Compound	Space group	Functional	Remark	Predicted band gap [eV]
ErAuS₂	Pnma, #62	ML-HSE06	4f levels left out	2.78
La₁₅LuIn₁₆O₄₈	R32, #155	ML-HSE06	-	4.23